Machine-learning estimates, not calculations

{"compound": "monoclinic HfO2", "system": "Mn_Hf-Ta_Hf pair", "method": "surrogate HSE06", "binding energy (positive if they attract) (between neutral defects) [eV]": 3.01}